Formula & Theory & Interfacial energy per unit area (γ_int) [J m-2] \\
\hline
BAs(001) covered by TiIr & ML-DFT-r2SCAN & 0.87 \\
Si(111) covered by LaB₆, with S segregated at the interface & ML-DFT-r2SCAN & 0.97 \\
β-Ga₂O₃(001) covered by ErSi & ML-DFT-r2SCAN & -3.49 \\
4H-SiC(0001) covered by ScPd₂Ga & ML-DFT-r2SCAN & 1.46 \\
AlAs(110) covered by RhPb₂ & ML-DFT-r2SCAN & 0.71 \\
AlSb(001) covered by Ti₅Ge₃ & ML-DFT-r2SCAN & 0.95 \\
GaAs(110) covered by Ta & ML-DFT-r2SCAN & 0.38 \\
In₂AsP(110) covered by AuIn₂ & ML-DFT-r2SCAN & 0.69 \\
Si(001) covered by ZrB₂, with As segregated at the interface & ML-DFT-r2SCAN & 1.84 \\
GaAs(001) covered by PtBi & ML-DFT-r2SCAN & 0.62 \\
Ca2N on ZnO(10-10) & ML-DFT-r2SCAN & -2.47 \\
GaAs(110) covered by Zr₃Ir & ML-DFT-r2SCAN & -0.36 \\
CdTe(001) covered by Ni₂In & ML-DFT-r2SCAN & 0.39 \\
Ge(001) covered by Hf & ML-DFT-r2SCAN & -0.94 \\
Pt2Si on AlGaSb2(110) & ML-DFT-r2SCAN & 0.26 \\
diamond(110) covered by ScGe & ML-DFT-r2SCAN & 3.28 \\
NiSi on 4H-SiC(0001) & ML-DFT-r2SCAN & 1.94 \\
Si(110) covered by Ag₃In & ML-DFT-r2SCAN & 0.87 \\
AlN(0001) covered by Ti₃Cu₄ & ML-DFT-r2SCAN & 1.79 \\
AlP(001) covered by MgLa & ML-DFT-r2SCAN & -1.03 \\
SiGe(110) covered by NbAu₂ & ML-DFT-r2SCAN & 0.97 \\
β-Ga₂O₃(001) covered by ScPd₂Ga & ML-DFT-r2SCAN & -0.67 \\
diamond(111) covered by Mo₂C & ML-DFT-r2SCAN & 3.84 \\
Ag on β-Ga2O3(010) & ML-DFT-r2SCAN & 1.97 \\